Estimated by a model fitted to DFT

At the estimated HSE06 level, In replacing a Hf atom paired with a P atom occupying a Hf site in monoclinic HfO2 in P21/c (remark: shallow levels aren't counted) shows a depth of the -2/-4 level below the CBM of 0.43 eV. According to surrogate HSE06, a complex of C substituting for Si and the Zr-on-Si substitution at nearest-neighbour separation in 4H-SiC has a binding energy evaluated at mid-gap of 0.27 eV.